amorphous As12Sb5Si83 by ML-r²SCAN+D3 (remark: a learned potential made the glass) => formation energy -0.36 eV/atom
β-Na2CuP2O7 by ML-r2SCAN => effective mass (holes) 13.8 m_0
BaRaTi4Br2O9 (space group C2/c), temperature: 300 K by ML-r2SCAN => lattice thermal conductivity without isotope scattering 1.94 W/mK
LiCaLaTeO6 (space group Pc), at 300 K by ML-r2SCAN => lattice thermal conductivity without isotope scattering 2.43 W/mK